GaAsS3 [Cmc21] (temperature: 300) was studied in ML-r2SCAN+rVV10, where its isotopically pure average lattice thermal conductivity at 300 K (r2SCAN, BTE) equals 2.88 W/m-K.

Within ML-r2SCAN with HSE06's shift, amorphous Hf45Lu22Zr18Y15 oxide (remark: a learned potential made the glass; this method failed a lab check) is found to have an estimated Tauc gap of 5.35 eV.

Within ML-r2SCAN+rVV10, RbGeB3O7 [Pna21] is found to have a B_0 of 34.2 GPa.

Tb2BiAgS5 [Cmc21] was studied in ML-r2SCAN meta-GGA, where its hole eff. mass equals 0.80 mₑ.

Within ML-r2SCAN meta-GGA, the (01-15) surface of Mg4Ta2WO12 [R-3] (from the bulk band edges) is found to have an ionization energy of 7.88 eV.

Cu alloyed with Ti (T = 750 K) was studied in ML-r2SCAN meta-GGA, where its free energy of solute segregation to grain boundaries equals -0.43 eV.

Cu(111) on top of Nb-terminated Nb2AlC(0001) (211 MAX structure) was studied in ML-r2SCAN+rVV10 (remark: this method failed a lab check), where its ideal work of separation equals 4.31 J/m^2.

Within ML-r2SCAN meta-GGA, a (120)-oriented surface of Ta3Ti3Zn8In6Ga4 [Pmmn] is found to have a vacuum work function of 4.29 eV.

Within ML-r2SCAN meta-GGA, SrBaIr2N2 [P-4m2] is found to have an elastic shear modulus of 52 GPa.

Within ML-r2SCAN+rVV10, Cu2HgRuSe4 [Aem2] is found to have an estimated bandgap of 0.00 eV.

Ti9ZnBi2 [P4/mmm] was studied in ML-r2SCAN meta-GGA, where its Drude plasma energy ħΩ_p equals 2.07 eV.

Within ML-r2SCAN+rVV10, LaY6Te8 [Fm-3m] is found to have an estimated bandgap of 0.00 eV.

CsNb3S8 [C2/c] was studied in ML-r2SCAN meta-GGA, where its high-frequency dielectric constant ε_∞ (r2SCAN) equals 7.20.

SrAu4Zn2 [I4/mmm] was studied in ML-r2SCAN meta-GGA, where its elastic shear modulus equals 22.0 GPa.

the ZrC(100)/ML WSe2 junction was studied in ML-r2SCAN+rVV10 with HSE06 band edges (remark: this method failed a lab check), where its n-type SBH equals 0.49 eV.

Fd-3m Pd13Te3(100) on P-3m1 PtS2(0001) was studied in ML-r2SCAN+rVV10 with HSE06 band edges (remark: this method failed a lab check), where its n-type SBH equals 0.58 eV.

amorphous Pb35.5Ge6.5Mg4.7O53.3 was studied in ML-r2SCAN meta-GGA (remark: a learned potential made the glass), where its static dielectric constant ε_0 equals 17.9.

amorphous germanium-tellurium-selenium (27 at.% Ge, 41 at.% Te and 32 at.% Se) was studied in ML-r2SCAN+rVV10 (remark: a learned potential made the glass), where its energy of formation from the elements equals -0.05 eV per atom.

Within ML-r2SCAN+rVV10 with HSE06 band edges, an O dopant on a Se site in SnSe2 [P-3m1] (remark: further charges may be stable) is found to have a transition level ε(+1/0) measured from the VBM of 0.01 eV.

fcc Cu(110) on tetragonal Ag4SiO4(101) was studied in ML-r2SCAN+rVV10 with HSE06 band edges (remark: this method failed a lab check), where its n-type SBH equals 0.46 eV.

a-Sc0.8Ti0.2O1.6 on ML WSe2 was studied in ML-r2SCAN with hybrid band edges (remark: a learned potential made the glass; this method failed a lab check), where its electron barrier height equals 1.40 eV.

the ZrTe2/ML h-BN junction was studied in ML-r2SCAN+rVV10 with HSE06 band edges (remark: this method failed a lab check), where its n-type SBH equals 3.85 eV.

Cs5CoSb2 [P-4m2] (at 300 K) was studied in ML-r2SCAN+rVV10, where its lattice thermal conductivity without isotope scattering equals 0.39 W/m-K.

Within ML-HSE06+D3, SnSbOSF [C2/m] (remark: without LO-TO splitting) is found to have a highest Γ-point phonon frequency of 603 cm⁻¹.